# Surrogate-model predictions for real and hypothetical materials (not simulated directly)

TiN(100)/SnWO4(010) / ML-r²SCAN+rVV10 with HSE06 band edges (remark: this method failed a lab check) / Schottky barrier to the conduction band: -0.08 eV
trigonal HfCo2As2 [P-3m1, no. 164] / ML-r2SCAN / modulus of elasticity in shear: 67 GPa
orthorhombic BiInWO6 [Pna2_1, no. 33], (100) facet / an ML model of the study of adsorption in HSE06 (starting from r²SCAN's structures) / F adsorption energy (HSE06): 1.30 eV
trigonal V8Zn2C3N3 [P-3m1, no. 164] / ML-r2SCAN / bulk modulus: 225 GPa
Mo/O-terminated diamond(111) / ML-r2SCAN / specific interfacial energy: -3.78 J m⁻²
amorphous DyInO3 on GaN / ML-r²SCAN with hybrid band edges (remark: a learned potential made the glass; this method failed a lab check; 4f levels left out) / Ec(DyInO3) - Ec(GaN): -0.52 eV
glassy Sn0.86In0.09Zn0.05O1.905 / ML-r²SCAN+rVV10 (remark: a learned potential made the glass) / formation energy: -1.73 eV atom⁻¹
Sr2PtO4 [Pbam], Pt on Sr's site / ML-r²SCAN with HSE06 band edges (remark: further charges may be stable) / (0/+1) CTL above the VBM: 0.84 eV
film of PdTe(10-10) on V2MoO8(010) / ML-r²SCAN+rVV10 (remark: this method failed a lab check) / work of separation W_sep: 0.49 J m⁻²
tetragonal KTi2I6 [P-4m2, no. 115] / ML-r²SCAN+U+rVV10 / predicted energy gap: 0.53 eV
monoclinic Co4NiSe2Mn2 [C2/m, no. 12] / ML-HSE06 / predicted energy gap: 0.00 eV
cubic CaSnF6 [Fm-3m, no. 225], F self-interstitial / ML-HSE06 (remark: further charges may be stable) / (0/+1) CTL above the VBM: 0.72 eV
tetragonal NbPdBi [I4/mmm, no. 139], (110) facet / ML-r2SCAN / specific surface energy: 0.74 J m⁻²
glassy La0.55Zn0.32Ga0.13O1.34 / ML-r²SCAN+rVV10 (remark: a learned potential made the glass) / Young modulus: 80 GPa
glassy Hf0.82Ti0.12Zr0.06O2 / ML-r2SCAN (remark: a learned potential made the glass) / static dielectric constant ε0: 20.4
orthorhombic Ag2S3 [Fdd2, no. 43], (111) facet / ML-r²SCAN+rVV10 / E_vac − E_VBM: 5.02 eV
monoclinic InSc3S6 [P2_1/m, no. 11], (001) facet / ML-r²SCAN+rVV10 / specific surface energy: 0.66 J m⁻²
tetragonal CaFeBaAs [P4/nmm, no. 129] / ML-r2SCAN / unscreened plasma frequency: 1.78 eV
PtGa2/Si(001), with Li segregation / ML-r2SCAN / specific interfacial energy: 0.53 J m⁻²
hexagonal GaN(11-20) deposited on BaCu2S2(001) / ML-r²SCAN+rVV10 with HSE06 band edges / Ev(GaN) - Ev(BaCu2S2): -1.29 eV
Pd2GaIr8 [P63/m] / ML-r2SCAN / modulus of elasticity in shear: 126 GPa
YMg2Ag4Zn [R-3m], Y and Ag on each other's sites, charge: 0 / ML-r2SCAN / total energy change on exchanging the positions of two nearby atoms: 1.54 eV
MnPd3Ge2 [Pnma] / ML-r2SCAN / unscreened plasma frequency: 3.51 eV
glassy Se32Ta17Te51 / ML-r²SCAN+rVV10 (remark: a learned potential made the glass) / material density: 5.93 g cm⁻³
tetragonal GeZrZn2 [P4/mmm, no. 123], (111) facet / ML-r2SCAN / specific surface energy: 1.13 J m⁻²
film of TiC(100) on RuP2(101) / ML-r²SCAN+rVV10 (remark: this method failed a lab check) / work of separation W_sep: 2.53 J m⁻²
orthorhombic TiTa6Mo5 [Cmmm, no. 65] / ML-r²SCAN+rVV10 / bulk modulus: 227 GPa
amorphous Zr63Ta37 oxide / ML-r²SCAN+rVV10 (remark: a learned potential made the glass) / formation energy: -3.42 eV atom⁻¹
glassy Si0.76Ta0.24OxNy (N/(N+O) = 0.31) / an ML model of a learned potential / mass density ρm: 3.89 g cm⁻³
rhombohedral CaBi2MnO6 [R3, no. 146], (11-23) facet, from the bulk band edges / ML-r²SCAN+U / E_vac − E_VBM: 5.41 eV
AgNbO3/KTaO3 on CaHfO3(001) / an ML model of a dielectric-dependent hybrid+SOC (remark: this method failed a lab check) / Ec(KTaO3) - Ec(AgNbO3): 0.66 eV
GaSb–InxGa1−xAs (x = 0.625) heterointerface grown on InP(001) / ML-HSE06+SOC (remark: this method failed a lab check) / Ev(GaSb) - Ev(In0.625Ga0.375As): 0.81 eV